trigonal ErYNi2Ga2 in P-3m1, No. 164 by ML-r²SCAN → interband imaginary permittivity ε″ at 2 eV 11.6
tetragonal HfCuBi2 in P4/mmm, No. 123 by ML-r²SCAN → interband imaginary permittivity ε″ at 2 eV 23.8
tetragonal La5Mg4Pt2Au in I4mm, No. 107 by ML-r²SCAN → interband imaginary permittivity ε″ at 2 eV 16.3
SrPt4Bi8 in I4/mmm by ML-r²SCAN → interband imaginary permittivity ε″ at 2 eV 21.4
orthorhombic HfZr6Mn in Amm2, No. 38 by ML-r²SCAN → interband imaginary permittivity ε″ at 2 eV 24.2
tetragonal Fe4CoAl2P in I4/mcm, No. 140 by ML-r²SCAN → interband imaginary permittivity ε″ at 2 eV 18.8
tetragonal Co4Pt3 in I4/mmm, No. 139 by ML-r²SCAN → interband imaginary permittivity ε″ at 2 eV 22.4
orthorhombic ordered Al0.5Ga0.5Ge3Ir12 in Pbam, No. 55 by ML-r²SCAN → interband imaginary permittivity ε″ at 2 eV 34.5
cubic SrHfAgZn in F-43m, No. 216 by ML-r²SCAN → interband imaginary permittivity ε″ at 2 eV 11.8
rhombohedral CaTi2Ag9 in R-3m, No. 166 by ML-r²SCAN → interband imaginary permittivity ε″ at 2 eV 11.7
monoclinic Hf6TaTi3Sb8W2N4 in P2/m, No. 10 by ML-r²SCAN → interband imaginary permittivity ε″ at 2 eV 19.9
orthorhombic Sr3Ge6Pt3Au in Pmm2, No. 25 by ML-r²SCAN → interband imaginary permittivity ε″ at 2 eV 12.9
orthorhombic Sr2AsN in Cmcm, No. 63 by ML-r2SCAN+rVV10 → interband imaginary permittivity ε″ at 2 eV 4.11
LiNiTe3Pd7 in C2/m by ML-r²SCAN → interband imaginary permittivity ε″ at 2 eV 17.1
tetragonal YRuSi in P4/nmm, No. 129 by ML-r²SCAN → interband imaginary permittivity ε″ at 2 eV 15.2
monoclinic Rh4Ir3Mg in C2/m, No. 12 by ML-r²SCAN → interband imaginary permittivity ε″ at 2 eV 33.4